{"formula": "P4/nmm TmOI(001) on P3121 Te(10-10)", "xc": "ML-r2SCAN+rVV10 with HSE06 band edges", "remark": "4f levels left out", "VBM of TmOI relative to Te [eV]": -2.03}